Values estimated by a neural network for real and hypothetical materials.

Within ML-DFT (r2SCAN), NbNi4In (Cmcm) is found to have a predicted VBM–CBM gap of 0.00 eV.
Ca4SbAsO (I4mm) (at 300 K) was studied in ML-r²SCAN+rVV10, where its lattice contribution to thermal conductivity in the isotopically pure limit equals 3.4 W/(m·K).
Within an ML model of a dielectric-dependent hybrid + SOC, the β-Ga2O3–β-Al1.25In0.5Ga0.25O3 heterointerface grown on β-Al1.25Ga0.75O3(001) (remark: this method failed a lab check) is found to have a conduction-band edge of the second layer above that of the first layer of 0.36 eV.
Mg3CoGaN4 (Pbcn) was studied in ML-DFT (r2SCAN), where its predicted VBM–CBM gap equals 0.66 eV.
Within ML-HSE06 + SOC, the AlAsP (18.75% P)–InGaP (12.5% In) heterointerface grown on AlAs0.8125Sb0.1875(001) (remark: this method failed a lab check) is found to have a conduction-band edge of the second layer above that of the first layer of 0.04 eV.
Within ML-hybrid DFT (HSE06), the (10-1) face of MgZnGe2O6 (C2) (from the bulk band edges) is found to have an ionisation energy of 8.76 eV.
Within ML-DFT (r2SCAN), Na2CaPuO6 (Fm-3m) (at 300 K) is found to have a lattice contribution to thermal conductivity in the isotopically pure limit of 2.63 W/(m·K).
the InAlAs (37.5% In)–Zn0.8125Mg0.1875S0.375Se0.625 heterointerface grown on GaSb(110) was studied in ML-HSE06 + SOC (remark: this method failed a lab check), where its conduction-band edge of the second layer above that of the first layer equals -0.13 eV.